Predictions of a model fitted to DFT for materials that may not exist (not first-principles results):

ML-r2SCAN and r2SCAN+rVV10 predicts that I<sub>2</sub>O<sub>15</sub>Te<sub>4</sub> (space group P1) has an ionic permittivity of 12.6.
ML-r2SCAN+U and HSE06 predicts that Ba<sub>2</sub>O<sub>9</sub>Si<sub>2</sub>V (space group C2/c) has an ionic permittivity of 6.2.
ML-r2SCAN meta-GGA predicts that Ag<sub>4</sub>CdS<sub>7</sub>Si<sub>2</sub> (space group Cc) has an ionic permittivity of 3.89.
ML-r2SCAN meta-GGA predicts that Ga<sub>3</sub>Os (space group P4<sub>2</sub>/mnm) has an ionic permittivity of 14.1.
ML-r2SCAN+U and HSE06 gives Mg2Ni3O8 (space group P63mc) an ionic permittivity of 4.02.
ML-r2SCAN and r2SCAN+rVV10 predicts that F<sub>6</sub>LaLi<sub>3</sub> (space group R-3) has an ionic permittivity of 6.8.
ML-r2SCAN meta-GGA gives BaO<sub>9</sub>Se<sub>2</sub>Sr<sub>2</sub>Zn<sub>2</sub> (space group Pna2<sub>1</sub>) an ionic permittivity of 8.6.
ML-r2SCAN meta-GGA gives As<sub>6</sub>BaO<sub>24</sub>Ti<sub>4</sub> (space group R-3) an ionic permittivity of 12.8.
ML-r2SCAN and HSE06 predicts that BO<sub>7</sub>S<sub>2</sub> (space group P-1) has an ionic permittivity of 1.86.
ML-r2SCAN meta-GGA predicts that GdMg2TaN4 (space group Pmn21) has an ionic permittivity of 6.2.
ML-r2SCAN meta-GGA gives ordered MgSe<sub>0.75</sub>S<sub>0.25</sub> (space group R3m) an ionic permittivity of 2.42.
ML-r2SCAN meta-GGA predicts that AlAsO<sub>4</sub> (space group I-4) has an ionic permittivity of 1.82.